| Crystal | Symmetry | Theory | Electrical resistivity at 300 K [micro-ohm cm] |
|---|---|---|---|
| Ce6Br3N2Cl3 | P-6m2 | ML-r2SCAN | 107 |
| La5FeSbTe6 | Cmmm | ML-r2SCAN | 126 |